Estimated by a model fitted to DFT

Formula	Space group	System	Theory	Remark	Result
m-HfO2	-	complex of a substitutional lithium impurity at the hafnium site and a substitutional calcium impurity at the hafnium site	ML-predicted HSE06	shallow levels aren't counted	(−2/−3) charge transition level above the VBM 1.68 eV
alpha-Al2O3	-	complex of a substitutional silicon impurity at the aluminum site and a substitutional iodine impurity at the oxygen site	ML-estimated HSE06	-	binding energy E_b (I_O^{-1} + Si_Al^{-3} → (I_O–Si_Al)^{-4}, energy cost of separating the pair) 1.7 eV
monoclinic Ga2O3	-	complex of a substitutional molybdenum impurity at the gallium site and a substitutional barium impurity at the gallium site	estimated HSE06	-	binding energy E_b (neutral pair from neutral constituents, energy cost of separating the pair) 2.45 eV
SiC	F-43m	Cd migration by the vacancy mechanism, 3C, on C's site, paired with a vacancy of C, charge 0	ML-estimated HSE06	-	migration barrier 5.65 eV